{"formula": "amorphous Al-La-Si-O (cation ratio Al:La:Si = 52:41:7)", "xc": "an ML model of a learned potential", "density [g/cm³]": 4.49}